Hf₀.₈₃Si₀.₁Al₀.₀₇O₀.₇₈₆N₀.₇₈₆ glass by ML-r2SCAN+rVV10 (remark: a learned potential made the glass) → formation energy -2.6 eV/atom
monolayer Bi2Te3 on Bi(01-12) by ML-r2SCAN+rVV10 → unrelaxed work of separation 0.3 J/m²
Ca₂PtC (P6₃/mmc) by ML-r2SCAN → phonon-limited resistivity at 300 K 16 μΩ cm
Si0.09375Ge0.90625/AlP0.75Sb0.25 on GaAs(001) by ML-HSE06 + spin-orbit coupling (remark: this method failed a lab check) → hole barrier from the first layer into the second 0.9 eV